Surrogate-model predictions

P-6m2 ZrTe(11-20) on a P6_3/mmc Zr2InN(0001) substrate by ML-predicted r2SCAN+rVV10 → work of separation 2.5 J m⁻²
C2/m TiO(20-1) on Fmmm Rb2P3(111) by ML-predicted r2SCAN+rVV10 (remark: this method failed a lab check: work of separation) → work of separation 1.3 J m⁻²
Pm-3m Ti3AlN(100) on an I4/mmm MoSi2(001) substrate by ML-predicted r2SCAN+rVV10 → work of separation 3.2 J m⁻²
TiAl(101)/orthorhombic perovskite-structured LaGaO3(010) interface by ML-predicted r2SCAN+rVV10 (remark: this method failed a lab check: a work of adhesion's change between two substrates) → work of separation 2.9 J m⁻²
Fd-3m LiGa(110) on a P-6m2 MoP(10-11) substrate by ML-predicted r2SCAN+rVV10 → work of separation 2.4 J m⁻²
C2/m TaSb2(20-1) on an I4_1/amd ZrSiO4(110) substrate by ML-predicted r2SCAN+rVV10 (remark: this method failed a lab check: work of separation) → work of separation 0.3 J m⁻²
P4/nmm TaMoN(001) on Fm-3m KF(100) by ML-predicted r2SCAN+rVV10 (remark: this method failed a lab check: work of separation) → work of separation 0.5 J m⁻²
Pm-3m ScPt(111) on P63/mmc Sr(10-11) by ML-predicted r2SCAN+rVV10 → work of separation 2.2 J m⁻²
Cmcm CaAg(001) on an I4/mcm Ir3Si(110) substrate by ML-predicted r2SCAN+rVV10 → work of separation 3.3 J m⁻²
Fm-3m CdO(100) on a P-6m2 GaSe(0001) substrate by ML-predicted r2SCAN+rVV10 → work of separation 0.5 J m⁻²
La(001)/Si-terminated A15-structured V3Si(111) interface by ML-predicted r2SCAN+rVV10 (remark: this method has passed no lab check, and failed one on pairs that react) → work of separation 2.8 J m⁻²
Pnma ZrGe(110) on a P6/mmm CoSn(10-10) substrate by ML-predicted r2SCAN+rVV10 → work of separation 2.8 J m⁻²
Cmcm HfSi2(010) on a Pa-3 RuS2(100) substrate by ML-predicted r2SCAN+rVV10 (remark: this method failed a lab check: work of separation) → work of separation 2.7 J m⁻²
Fddd TiGe2(111) on a Pm-3m Ti3AlC(110) substrate by ML-predicted r2SCAN+rVV10 → work of separation 4.1 J m⁻²
P6_3/mmc PtSb(10-10) on a Cmcm TlI(001) substrate by ML-predicted r2SCAN+rVV10 (remark: this method failed a lab check: work of separation) → work of separation 0.4 J m⁻²
P4_2/mnm SnO2(101) on a Pnma LaFeO3(110) substrate by ML-predicted r2SCAN+rVV10 → work of separation 2.1 J m⁻²
Immm Ti3B4(001) on C2/m MnPS3(001) by ML-predicted r2SCAN+rVV10 (remark: this method failed a lab check: work of separation) → work of separation 2.1 J m⁻²
Pbcn V2C(110) on a Fm-3m ScB12(110) substrate by ML-predicted r2SCAN+rVV10 → work of separation 6.6 J m⁻²
Pnma Ni3B(010) on a Pm-3m TmAu(111) substrate by ML-predicted r2SCAN+rVV10 → work of separation 3.8 J m⁻²
Pm-3m CuAu3(110) on a Fm-3m LuN(100) substrate by ML-predicted r2SCAN+rVV10 (remark: this method failed a lab check: work of separation) → work of separation 1.7 J m⁻²
P4/mmm TiAlN2(001) [rock salt (100)] on an I4/m Ti4O5(001) substrate by ML-predicted r2SCAN+rVV10 → work of separation 1.9 J m⁻²
Fd-3m LaRu2(100) on a P6_3/mmc Nb4AlC3(0001) substrate by ML-predicted r2SCAN+rVV10 → work of separation 3.9 J m⁻²
Pm-3m YAg(110) on a Pm-3m NdZn(111) substrate by ML-predicted r2SCAN+rVV10 → work of separation 2.1 J m⁻²
P-3m1 Nd2O2S(0001) on P63/mmc WSe2(0001) by ML-predicted r2SCAN+rVV10 → work of separation 0.3 J m⁻²
P6_3/mmc Ta2AlC(0001) on a P6_3/mmc Tc(10-11) substrate by ML-predicted r2SCAN+rVV10 → work of separation 6.2 J m⁻²
Fm-3m ZrB12(111) on a P-3m1 Ti2O(0001) substrate by ML-predicted r2SCAN+rVV10 → work of separation 8.6 J m⁻²
P6_3/mcm Nb5N6(10-10) on a 4H SiC(11-20) substrate by ML-predicted r2SCAN+rVV10 (remark: this method failed a lab check: work of separation) → work of separation 3.4 J m⁻²
R3m Sb2TeSe2(0001) on a P2_1 Te2O5(001) substrate by ML-predicted r2SCAN+rVV10 → work of separation 0.3 J m⁻²
Ir(001) on C(001) (diamond structure) by ML-predicted r2SCAN+rVV10 (remark: this method failed its lab check) → work of separation 4.1 J m⁻²
P63/mmc Tm(0001) on P63/mmc Ti2GaC(0001) by ML-predicted r2SCAN+rVV10 → work of separation 3.4 J m⁻²
Pnma ZrGe(010) on a Pbcn Mo2C(010) substrate by ML-predicted r2SCAN+rVV10 → work of separation 4 J m⁻²
P6/mmm MgB2(0001) on a R-3m RbTmS2(0001) substrate by ML-predicted r2SCAN+rVV10 (remark: this method failed a lab check: work of separation) → work of separation 0.6 J m⁻²